Calculated results with some random noise added

Crystal	Symmetry	System	Method	Remark	Result
monoclinic HfO2	-	F_O-V_O pair	approximate HSE06	-	complex binding energy, F_O(+1) + v_O(+1) → F_O–v_O(+2) -0.73 eV
α-quartz GeO2	P3121	vacancy of Ge next to interstitial H	approximate HSE06	v_Ge–H_i can rearrange into a lower defect; v_Ge can rearrange into a lower defect	charge-neutral pair binding energy 3.94 eV